# Approximate values from a learned model for known or invented materials

We ran ML-r²SCAN + SOC on CrFeNaH6 in P312, trigonal and found that its valence-band spin-splitting energy is 29.89 meV.